Properties predicted by machine learning for real and hypothetical materials (not first-principles results):

With ML-r²SCAN+rVV10, we obtain for single-layer WSi$_{2}$N$_{4}$ supported on antimony (01$\bar{1}$2) an unrelaxed work of separation W$_{sep}$ of 0.32 J/m².
Calculations on Ba$_{2}$PdB$_{3}$ in No. 69 with ML-r2SCAN meta-GGA yield a shear modulus G of 24.6 GPa.
With ML-HSE06 hybrid DFT, we obtain for Rb2AsOF5 in I4mm a predicted band-gap energy of 5.49 eV.
Calculations on the interface of Ge$_{0.46875}$Si$_{0.53125}$ with Ge$_{0.75}$Si$_{0.25}$ on a (001) Si$_{0.53125}$Ge$_{0.46875}$ substrate with ML-HSE06 + SOC (remark: this method failed a lab check) yield a conduction band offset (Si$_{0.25}$Ge$_{0.75}$ relative to Si$_{0.53125}$Ge$_{0.46875}$) of 0.16 eV.
With ML-r2SCAN meta-GGA, we obtain for the (201) surface of gold(I) phosphide in No. 62 a WF of 5.12 eV.
Calculations on the interface of Zn$_{0.3125}$Hg$_{0.6875}$Te with cadmium telluride on a (001) CdTe substrate with ML-HSE06 + SOC (remark: this method failed a lab check) yield a conduction band offset (CdTe relative to Hg$_{0.6875}$Zn$_{0.3125}$Te) of 0.72 eV.
Calculations on RaCdSiS$_{4}$ in No. 15 with ML-r2SCAN meta-GGA (remark: without LO-TO splitting) yield an ω$_{max}$(Γ) of 556 1/cm.
Calculations on Y2S3 in P61 (at 300 K) with ML-r2SCAN meta-GGA yield a lattice thermal conductivity κ$_{pure}$ of isotopically pure material of 1.94 W m⁻¹ K⁻¹.